Estimates, from a fitted model

# ML-estimated total thermal conductivity [W m⁻¹ K⁻¹]; ML-estimated temperature of fusion [K]; ML-estimated linear expansion coefficient [10⁻⁶ K⁻¹]; ML-estimated mean atomic volume [Å³/atom]; ML-estimated formation enthalpy [eV/atom]
Sr7Cr2CN10: 2.3 1600 13 16.2 -1.02
Sr3ScTa2O9: 3.1 2600 7.7 13.1 -3.47
GaCoRh: 15 1400 13 12.8 -0.41
RbBaF3: 1.9 1300 23 22 -3.64
Hf2Mg2Sb2O9: 2.5 1600 7.2 13.9 -2.79
Sr0.9Ca0.1Cl2: 1.5 1100 26 28 -2.86
Co2GaNi: 60 1400 13 11.6 -0.22
AgBiSe0.92Sb0.08O: 0.54 1100 19 19.2 -0.67